Surrogate-model predictions for materials that may not exist (not calculations)

Calculations on melt-quenched amorphous W₅₁B₃₄Al₁₅ with ML-DFT-r2SCAN (remark: a learned potential made the glass; the modulus is about 15% above a fully relaxed glass's) yield an E of 263 GPa.
With ML-r²SCAN+rVV10, we obtain for TiZn₂Te₄ (I4̄) (300 K) an isotopically pure lattice thermal conductivity of 3.6 W/(m K).
Calculations on SnTiO₄ (I4₁/a) with ML-DFT-HSE06 yield an estimated band gap Eg of 4.21 eV.
Calculations on Cs₂AsO₃F (Pnma) with ML-DFT-r2SCAN yield a ΔHf of -2.07 eV/atom.